## SrH4Pb2C8O10 [P-1]
ML-r2SCAN and r2SCAN+rVV10 results
high-frequency dielectric constant: 3.30

## Mg3Ba2GeB2O10 [R-3]
ML-r²SCAN results
high-frequency dielectric constant: 3.22

## Tl3AsS3 [R3c]
ML-r²SCAN results
high-frequency dielectric constant: 8.7

## GeTa2O6 [Cc]
ML-HSE06 results
high-frequency dielectric constant: 4.91

## LiGaSe2 (lithium gallium selenide) [I-42d]
ML-HSE06 results
high-frequency dielectric constant: 5.21

## TiRhF6 [I4/mmm]
ML-HSE06 results
high-frequency dielectric constant: 2.69

## AuCd2AlTe4 [I-42m]
ML-r²SCAN results
high-frequency dielectric constant ε∞ (r2SCAN): 8.7

## In2ZrHfLa2O10 [P-1]
ML-r²SCAN results
high-frequency dielectric constant: 4.37

## Ti7HfMg8S24 [I4mm]
ML-r2SCANh results
high-frequency dielectric constant: 7.59

## GaCo4CuSe8 [F-43m]
ML-r²SCAN results
high-frequency dielectric constant: 16.5

## Na3IO4 [Pmn21]
ML-HSE06, on the structure from r2SCAN results
high-frequency dielectric constant: 2.62

## CuAuZn2Se2F2 [P-1]
ML-HSE06 results
high-frequency dielectric constant: 5.48

## Al3B3CNO6 [P-1]
ML-r²SCAN results
high-frequency dielectric constant ε∞ (r2SCAN): 3.17

## InBrF2 [P4_2/mnm]
ML-r2SCAN and HSE06 results
high-frequency dielectric constant: 2.87

## AlBa4F10 [R-3m]
ML-PBEsol+U results
high-frequency dielectric constant: 2.56

## PbSi4O9 [C2]
ML-HSE06 results
high-frequency dielectric constant: 2.94

## IrSi [P213]
ML-r²SCAN results
high-frequency dielectric constant ε∞ (r2SCAN): 22.1

## Cd4Te3Se [I-42m]
ML-r2SCAN and r2SCAN+rVV10 results
high-frequency dielectric constant: 7.29

## B2AsP [Pmc2_1]
ML-r²SCAN results
high-frequency dielectric constant ε∞ (r2SCAN): 9.2

## SnNaPO4 [Pnma]
ML-r2SCAN+U and HSE06 results
high-frequency dielectric constant: 3.11

## MnGaGeSbO8 [P42nm]
ML-r2SCAN+U and HSE06 results
high-frequency dielectric constant: 4.85

## GeMoO5 [P4/n]
ML-HSE06 results
high-frequency dielectric constant: 3.88

## Sb2MoAs2SO8 [Pm]
ML-r²SCAN results
high-frequency dielectric constant: 4.57

## La2Si4O23P4 [P-1]
ML-HSE06 results
high-frequency dielectric constant: 2.54